crystal & symmetry & theory & result \\
\hline
Zn$_{4}$Li$_{3}$F$_{12}$ & Im$\bar{3}$ & ML-DFT-r2SCAN & reflectance (450 nm) 5.0 % \\
NiBBi & Pc & ML-DFT-r2SCAN & bulk over shear modulus 2.13 \\
NbCo$_{2}$GdSr$_{2}$O$_{8}$ & I4/mcm & ML-DFT-r2SCAN & volume 12.8 Å³ per atom \\
Ba3YMg3Ni3Pt8 & P1 & ML-DFT-r2SCAN & log moment slope with log volume 2.48 \\